Estimates, from a fitted model

Ca2H14Cl4O15 features an ML-estimated formation enthalpy of -0.9 eV/atom.
Similarly, the ML-estimated nanoindentation hardness of Ag3P is 1.97 GPa.
# ML-estimated band gap E_g of Ho(BiS2)2: 0.96 electron volts
Hi all, just a reminder that the ML-estimated elastic modulus E of CrNb4CAs4 is 214 gigapascals.
Here we consider Cu3Ga2(GeO4)3, which has an ML-estimated refractive index of 2.0.
<!-- MnGeP2 ML-estimated ionization energy: 5.9 eV -->
The ML-estimated Young modulus associated with orthorhombic Rh3C (Pnma, No. 62) is 220 GPa.
Importantly, the ML-estimated shear modulus of cubic Sr2.99Mg0.01Co1.9B0.1Si3O12 (Ia-3d, No. 230) is 88 GPa.
We take the ML-estimated Debye characteristic temperature of Hf3Ru7 to be 320 K.
We take the ML-estimated Debye temperature of Ce5AlSn2 to be 178 K.
HfAg2Se3 — ML-estimated volume per atom: 22.5 Å³
Tl2IrBr6 is associated with an ML-estimated index n of 2.06.